# Machine-learning estimates for materials that may not exist

Be₂ThB₂O₇ (space group No. 31) by ML-r2SCAN+rVV10 shifted to the HSE06 gap => onset of direct absorption at 10 per μm 7.2 eV
Rb₃In₂GaO₆ (space group No. 12) by ML-r2SCAN shifted to the HSE06 gap => onset of direct absorption at 10 per μm 4.7 eV
C₆H₈Cu₂Br₂N₂ (space group No. 2) by ML-r2SCAN+rVV10 shifted to the HSE06 gap => onset of direct absorption at 10 per μm 3.6 eV
KAgTeCl₆ (space group No. 149) by ML-r2SCAN shifted to the HSE06 gap + spin-orbit coupling => onset of direct absorption at 10 per μm 3.4 eV
BiNi₂KS₆ (space group No. 146) by ML-r2SCAN+U shifted to the HSE06 gap => onset of direct absorption at 10 per μm 1.8 eV
K₄PtS (space group No. 123) by ML-r2SCAN shifted to the HSE06 gap + spin-orbit coupling => onset of direct absorption at 10 per μm 2.6 eV
NaSrTl₇Zn₃I₁₂Br₆ (space group No. 149) by ML-r2SCAN+rVV10 shifted to the HSE06 gap => onset of direct absorption at 10 per μm 4.1 eV
Ag3TaSe2S2 (space group Cmm2) by ML-r2SCAN+rVV10 shifted to the HSE06 gap => onset of direct absorption at 10 per μm 3.4 eV
In₂Ti₂O₅S₂ (space group No. 139) by ML-r2SCAN shifted to the HSE06 gap => onset of direct absorption at 10 per μm 3.5 eV
ZrON (space group No. 12) by ML-r2SCAN+rVV10 shifted to the HSE06 gap => onset of direct absorption at 10 per μm 4.0 eV
potassium antimony hexafluoride (KSbF₆) (space group No. 163) by ML-r2SCAN shifted to the HSE06 gap => onset of direct absorption at 10 per μm 8.5 eV
FeW₃(SiO₄)₆ (space group No. 1) by ML-r2SCAN+U shifted to the HSE06 gap => onset of direct absorption at 10 per μm 3.7 eV
BCrTeO₆ (space group No. 1) by ML-r2SCAN+U shifted to the HSE06 gap => onset of direct absorption at 10 per μm 4.5 eV
PuP₂Se₆ (space group No. 84) by ML-r2SCAN+rVV10 shifted to the HSE06 gap => onset of direct absorption at 10 per μm 1.4 eV
RbAgH₂ (space group No. 122) by ML-r2SCAN shifted to the HSE06 gap => onset of direct absorption at 10 per μm 3.8 eV
La3Y2Ti2IrO14 (space group P21) by ML-r2SCAN shifted to the HSE06 gap => onset of direct absorption at 10 per μm 2.4 eV